{"compound": "SiTi", "space_group": "Pnma, #62", "method": "ML-r²SCAN", "mean linear thermal expansion at 300 K [ppm/K]": 8.1}
{"compound": "SrLa3Si4", "space_group": "Imm2", "method": "ML-r²SCAN, quasi-harmonic to first order", "mean linear thermal expansion at 300 K by r2SCAN [10⁻⁶/K]": 10.9}
{"compound": "AlCsNa18O16P2", "space_group": "I4/m, #87", "method": "ML-r²SCAN, quasi-harmonic to first order", "mean linear thermal expansion at 300 K by r2SCAN [10⁻⁶/K]": 22.7}
{"compound": "Ga2PrRu3", "space_group": "P6/mmm, #191", "method": "ML-r²SCAN", "mean linear thermal expansion at 300 K [ppm/K]": 9.6}
{"compound": "CCaMn", "space_group": "P4/nmm, #129", "method": "ML-r²SCAN, quasi-harmonic to first order", "mean linear thermal expansion at 300 K by r2SCAN [10⁻⁶/K]": 10.9}
{"compound": "Ag3La3S4Se2", "space_group": "Pm, #6", "method": "ML-r²SCAN, quasi-harmonic to first order", "mean linear thermal expansion at 300 K by r2SCAN [10⁻⁶/K]": 13.4}
{"compound": "YPd2Zn", "space_group": "Pmmn", "method": "ML-r²SCAN", "mean linear thermal expansion at 300 K [ppm/K]": 14.2}
{"compound": "Co2O6RhY", "space_group": "R32, #155", "method": "ML-r²SCAN, quasi-harmonic to first order", "mean linear thermal expansion at 300 K by r2SCAN [10⁻⁶/K]": 5.3}